Estimates, from a fitted model

ML-estimated fundamental gap [eV]
P0.25As0.75 = 0.26
Lu3Te7NiGa = 0.40
monoclinic Cu1.86Li0.14SnS3 (Cc, no. 9) = 1.0
Ag0.06Cu1.94ZnGeS4 = 2.1
CaI1.4Cl0.6 = 6.0
K2PtO3 (C2/m) = 1.5
Na4ZnCu2Ge5S14 = 2.5
Mn2Se7S2O7 = 2.8
Ba3SmBiS6 (R-3c) = 1.8
Sr2MgI2O2 = 4.7
BaSi0.95Ti0.05N2 = 3.5
orthorhombic ZrC2N4H2 (Pnnm, no. 58) = 3.5
Si0.25Ti0.75NiO3 = 2.7
K2MnH9 = 3.5
orthorhombic Na2PdSe2 (Immm, no. 71) = 1.2
K3Hg5Bi7S17 = 1.6
AuSeF7 = 3.3
MgCu2SnSe4 = 1.2
Rb2Pt3Se4 = 1.6
Cs3Sb0.25Bi1.75Cl9 = 3.0
Fe1.87Cr0.13O3 = 2.1
cubic Cu6SnWSe8 (F-43m, no. 216) = 1.1
O6Rb2Se2Sr = 5.0
Au0.8I3RbV0.2 (C2/m) = 1.0